amorphous Al71B17Si12 oxide was studied in ML-r2SCAN+rVV10 (remark: a learned potential made the glass), where its Young's modulus equals 124 GPa.

Within ML-r²SCAN, a dilute Sb solute in Mo (Im-3m) is found to have a heat of solution from its element of 0.7 eV.

N on As's site in SrZn2AsN (Cmcm) was studied in ML-HSE06 (remark: further charges may be stable), where its transition level above valence band (0/-1) equals 0.8 eV.

Within ML-r²SCAN, a neutral vacant Ga site (Vac_Ga) in BaNiGaO (P4/nmm, #129) (Ga-rich) is found to have a formation energy of 1.9 eV.